{"compound": "Ba4As2Se", "space_group": "Cc", "system": "neutral vacant selenium site, Se-rich limit", "method": "ML-r2SCAN meta-GGA", "defect formation enthalpy ΔHf [eV]": 4.9}
{"compound": "MnBiHfIrO6", "space_group": "Pc", "system": "neutral O vacancy, O-rich", "method": "ML-r2SCAN meta-GGA", "defect formation enthalpy ΔHf [eV]": 3.6}
{"compound": "CaGa2O4", "space_group": "P6_3", "system": "neutral vacant oxygen site, O-rich limit", "method": "ML-r2SCAN meta-GGA", "defect formation enthalpy ΔHf [eV]": 4.2}
{"compound": "BiAlO4", "space_group": "I4_1md", "system": "neutral vacant oxygen site, O-rich limit", "method": "ML-r2SCAN meta-GGA", "defect formation enthalpy ΔHf [eV]": 1.4}
{"compound": "CoGeTeO6", "space_group": "Cmm2", "system": "neutral vacant germanium site, Ge-rich limit", "method": "ML-r2SCAN meta-GGA", "defect formation enthalpy ΔHf [eV]": 8.4}
{"compound": "HfTi4N", "space_group": "C2/c", "system": "neutral vacant nitrogen site, N-rich limit", "method": "ML-r2SCAN meta-GGA", "defect formation enthalpy ΔHf [eV]": 4.4}
{"compound": "Mg10InBi6P", "space_group": "P-3m1", "system": "neutral vacant indium site, In-rich limit", "method": "ML-r2SCAN meta-GGA", "defect formation enthalpy ΔHf [eV]": 0.5}
{"compound": "K7Hg4AgS4", "space_group": "P-43m", "system": "neutral vacant sulfur site, S-rich limit", "method": "ML-r²SCAN+rVV10", "defect formation enthalpy ΔHf [eV]": 3.5}
{"compound": "Ba4FeNbO8", "space_group": "P2_1/c", "system": "neutral vacant oxygen site, O-rich limit", "method": "ML-r2SCAN meta-GGA", "defect formation enthalpy ΔHf [eV]": 4.6}
{"compound": "IrP3O9", "space_group": "P-1", "system": "neutral vacant oxygen site, O-rich limit", "method": "ML-r2SCAN meta-GGA", "defect formation enthalpy ΔHf [eV]": 3.3}
{"compound": "Sr2YGaS5", "space_group": "Cmc2_1", "system": "neutral vacant yttrium site, Y-rich limit", "method": "ML-r²SCAN+rVV10", "defect formation enthalpy ΔHf [eV]": 9.3}
{"compound": "SrPt3O4", "space_group": "I4_1/amd", "system": "neutral vacant oxygen site, O-rich limit", "method": "ML-r2SCAN meta-GGA", "defect formation enthalpy ΔHf [eV]": 3.0}
{"compound": "LaNiSn", "space_group": "F-43m", "system": "neutral vacant lanthanum site, La-rich limit", "method": "ML-r2SCAN meta-GGA", "defect formation enthalpy ΔHf [eV]": 3.4}
{"compound": "Ca3Pt4Cd8", "space_group": "Fm-3m", "system": "neutral vacant platinum site, Pt-rich limit", "method": "ML-r2SCAN meta-GGA", "defect formation enthalpy ΔHf [eV]": 1.3}
{"compound": "Y6In2O", "space_group": "Pmmm", "system": "neutral vacant oxygen site, O-rich limit", "method": "ML-r2SCAN meta-GGA", "defect formation enthalpy ΔHf [eV]": 6.4}
{"compound": "Hf5Pt2Ir3In3Si2", "space_group": "R3m", "system": "neutral Ir vacancy, Ir-rich", "method": "ML-r²SCAN+rVV10", "defect formation enthalpy ΔHf [eV]": 3.1}
{"compound": "BaSnGe", "space_group": "Pnma", "system": "neutral vacant tin site, Sn-rich limit", "method": "ML-r2SCAN meta-GGA", "defect formation enthalpy ΔHf [eV]": 1.0}
{"compound": "Ta3NbN6", "space_group": "P6_3/mcm", "system": "neutral vacant nitrogen site, N-rich limit", "method": "ML-r2SCAN meta-GGA", "defect formation enthalpy ΔHf [eV]": 2.0}
{"compound": "SnC2NH8I3", "space_group": "Pm", "system": "neutral vacant nitrogen site, N-rich limit", "method": "ML-r2SCAN meta-GGA", "defect formation enthalpy ΔHf [eV]": 2.4}
{"compound": "NiSn3", "space_group": "Pm-3m", "system": "neutral vacant nickel site, Ni-rich limit", "method": "ML-r2SCAN meta-GGA", "defect formation enthalpy ΔHf [eV]": 0.6}
{"compound": "Pd16BeBi7", "space_group": "P-1", "system": "neutral Bi vacancy, Bi-rich", "method": "ML-r2SCAN meta-GGA", "defect formation enthalpy ΔHf [eV]": 1.4}
{"compound": "La2NiO4", "space_group": "Cmce", "system": "neutral vacant oxygen site, O-rich limit", "method": "ML-r2SCAN meta-GGA", "defect formation enthalpy ΔHf [eV]": 5.1}
{"compound": "BaPtAl6", "space_group": "P4/mmm", "system": "neutral vacant barium site, Ba-rich limit", "method": "ML-r2SCAN meta-GGA", "defect formation enthalpy ΔHf [eV]": 3.5}
{"compound": "NbW6Mo", "space_group": "P4/mmm", "system": "neutral Nb vacancy, Nb-rich", "method": "ML-r2SCAN meta-GGA", "defect formation enthalpy ΔHf [eV]": 4.2}
{"compound": "Ge6O11", "space_group": "P-1", "system": "neutral vacant germanium site, Ge-rich limit", "method": "ML-r²SCAN+U", "defect formation enthalpy ΔHf [eV]": 3.6}
{"compound": "Y3Co2In3", "space_group": "Amm2", "system": "neutral Y vacancy, Y-rich", "method": "ML-r2SCAN meta-GGA", "defect formation enthalpy ΔHf [eV]": 2.4}
{"compound": "Co3Al2Hf3O12", "space_group": "Ia-3d", "system": "neutral vacant oxygen site, O-rich limit", "method": "ML-r²SCAN+U", "defect formation enthalpy ΔHf [eV]": 5.9}
{"compound": "NaLiCa4BiAsTe2", "space_group": "Pmmn", "system": "neutral vacant tellurium site, Te-rich limit", "method": "ML-r²SCAN+rVV10", "defect formation enthalpy ΔHf [eV]": 4.6}
{"compound": "RbNb2O6", "space_group": "P6_3/mcm", "system": "neutral vacant oxygen site, O-rich limit", "method": "ML-r2SCAN meta-GGA", "defect formation enthalpy ΔHf [eV]": -0.6}
{"compound": "Y4Zn2GaIr2Ru", "space_group": "Fmm2", "system": "neutral Ru vacancy, Ru-rich", "method": "ML-r2SCAN meta-GGA", "defect formation enthalpy ΔHf [eV]": 1.0}
{"compound": "PbW2O8", "space_group": "P213", "system": "neutral Pb vacancy, Pb-rich", "method": "ML-r2SCAN meta-GGA", "defect formation enthalpy ΔHf [eV]": 7.2}
{"compound": "LuNbN2", "space_group": "P6_3/mmc", "system": "neutral vacant nitrogen site, N-rich limit", "method": "ML-r2SCAN meta-GGA", "defect formation enthalpy ΔHf [eV]": 4.5}